Neural-network predictions for known or invented materials.

ML-r2SCAN+rVV10 run on amorphous Zn80Zr20 oxide (remark: a learned potential made the glass) finished: formation energy per atom = -2.1 eV atom⁻¹
ML-r2SCAN+rVV10 run on amorphous In13Ge20Te44Se23 (remark: a learned potential made the glass) finished: formation energy per atom = -0.1 eV atom⁻¹
ML-r2SCAN+rVV10 run on amorphous In48Mg35W11Ga6 oxide (remark: a learned potential made the glass) finished: formation energy per atom = -2.2 eV atom⁻¹
ML-r2SCAN+rVV10 run on Si–Na–Ge–O glass (17.1 at.% Si, 16.7 at.% Na, 7.9 at.% Ge and 58.3 at.% O) (remark: a learned potential made the glass) finished: formation energy per atom = -2.5 eV atom⁻¹
ML-r2SCAN+rVV10 run on SrSbSe glass (atomic ratio Sr:Sb:Se = 66:10:24) (remark: a learned potential made the glass) finished: formation energy per atom = -1.1 eV atom⁻¹
ML-r2SCAN+rVV10 run on In–Si–Ga–O glass (25.8 at.% In, 7.3 at.% Si, 5.4 at.% Ga and 61.5 at.% O) (remark: a learned potential made the glass) finished: formation energy per atom = -2.1 eV atom⁻¹
ML-r2SCAN run on AlHf glass (atomic ratio Al:Hf = 91:9) (remark: a learned potential made the glass) finished: formation energy per atom = 0.0 eV atom⁻¹
ML-r2SCAN+rVV10 run on Ti–Sr–Ta–O glass (25.1 at.% Ti, 7.4 at.% Sr, 2.8 at.% Ta and 64.7 at.% O) (remark: a learned potential made the glass) finished: formation energy per atom = -3.3 eV atom⁻¹